# Learned estimates of DFT results for materials that may not exist

When Mo2N on ZnSe(001) is calculated with ML-r2SCAN with HSE06 band edges (remark: this method failed a lab check), the ΦBn is 1.3 eV.

We ran ML-r2SCAN with HSE06 band edges on MoB on diamond(111) (remark: this method failed a lab check) and found that its ΦBn is 4.5 eV.

We ran ML-r2SCAN with HSE06 band edges on a CaAu5/Si(111) stack (remark: this method failed a lab check) and found that its ΦBn is 0.6 eV.

We ran ML-r2SCAN with HSE06 band edges on Zr2Ga on ZnS(001) (remark: this method failed a lab check) and found that its ΦBn is 1.0 eV.

When an Ir2Si/N-terminated diamond(001) stack is calculated with ML-r2SCAN with HSE06 band edges (remark: this method failed a lab check), the ΦBn is 3.3 eV.

When a Pd2As/AlN(0001) stack is calculated with ML-r2SCAN with HSE06 band edges (remark: this method failed a lab check), the ΦBn is 2.5 eV.

We ran ML-r2SCAN with HSE06 band edges on a Pd2As/4H-SiC(000-1) stack (remark: this method failed a lab check) and found that its ΦBn is 1.1 eV.

When a RuSb/c-BN(110) stack is calculated with ML-r2SCAN with HSE06 band edges (remark: this method failed a lab check), the ΦBn is 3.0 eV.

We ran ML-r2SCAN with HSE06 band edges on TiCu on GaN(0001) (remark: this method failed a lab check) and found that its ΦBn is 0.7 eV.

When ZrNi2Ga on Ge(110) is calculated with ML-r2SCAN with HSE06 band edges (remark: this method failed a lab check), the ΦBn is 0.5 eV.

When ScIn3 on Si(001), with segregated F is calculated with ML-r2SCAN with HSE06 band edges (remark: this method failed a lab check), the ΦBn is 0.1 eV.

We ran ML-r2SCAN with HSE06 band edges on a ScRu/AlGaAs2(110) stack (remark: this method failed a lab check) and found that its ΦBn is 0.7 eV.

When a ScAs/Ga2AsP(110) stack is calculated with ML-r2SCAN with HSE06 band edges (remark: this method failed a lab check), the ΦBn is 1.1 eV.

When a Ta2Ni/InAs(001) stack is calculated with ML-r2SCAN with HSE06 band edges (remark: this method failed a lab check), the ΦBn is -0.3 eV.

We ran ML-r2SCAN with HSE06 band edges on CuAl on c-BN(001) (remark: this method failed a lab check) and found that its ΦBn is 2.9 eV.

We ran ML-r2SCAN with HSE06 band edges on a HfGa3/CdTe(001) stack (remark: this method failed a lab check) and found that its ΦBn is 0.4 eV.

We ran ML-r2SCAN with HSE06 band edges on a Pd2Ge/Si(110) stack (remark: this method failed a lab check) and found that its ΦBn is 0.6 eV.

When a NbAu2/Si(111) stack is calculated with ML-r2SCAN with HSE06 band edges (remark: this method failed a lab check), the ΦBn is 0.6 eV.

We ran ML-r2SCAN with HSE06 band edges on a ZrPd3/c-BN(001) stack (remark: this method failed a lab check) and found that its ΦBn is 3.4 eV.

When a TaC/SiGe(110) stack is calculated with ML-r2SCAN with HSE06 band edges (remark: this method failed a lab check), the ΦBn is 0.6 eV.

When an AuGa/GaAs(001) stack is calculated with ML-r2SCAN with HSE06 band edges (remark: this method failed a lab check), the ΦBn is 0.8 eV.

When an YTe/Si(110) stack is calculated with ML-r2SCAN with HSE06 band edges (remark: this method failed a lab check), the ΦBn is 0.5 eV.

When a Hf3Rh5/SiGe(110) stack is calculated with ML-r2SCAN with HSE06 band edges (remark: this method failed a lab check), the ΦBn is 0.7 eV.

We ran ML-r2SCAN with HSE06 band edges on Sc3CoC4 on GaAs(110) (remark: this method failed a lab check) and found that its ΦBn is 0.4 eV.

When a Cr3Ge/Ga2AsSb(001) stack is calculated with ML-r2SCAN with HSE06 band edges (remark: this method failed a lab check), the ΦBn is 0.2 eV.

We ran ML-r2SCAN with HSE06 band edges on an YIn/Si(001) stack, with Se segregation (remark: this method failed a lab check) and found that its ΦBn is 0.2 eV.

We ran ML-r2SCAN with HSE06 band edges on ZrRu2 on Si(110) (remark: this method failed a lab check) and found that its ΦBn is 0.4 eV.

When ScB2 on diamond(001) is calculated with ML-r2SCAN with HSE06 band edges (remark: this method failed a lab check), the ΦBn is 4.1 eV.

We ran ML-r2SCAN with HSE06 band edges on an YNi3/ZnO(10-10) stack (remark: this method failed a lab check) and found that its ΦBn is -0.3 eV.

When a CuSe2/BAs(001) stack is calculated with ML-r2SCAN with HSE06 band edges (remark: this method failed a lab check), the ΦBn is 1.2 eV.

When YCu2 on AlGaAs2(110) is calculated with ML-r2SCAN with HSE06 band edges (remark: this method failed a lab check), the ΦBn is 0.7 eV.

We ran ML-r2SCAN with HSE06 band edges on ScRh3 on AlP(001) (remark: this method failed a lab check) and found that its ΦBn is 0.6 eV.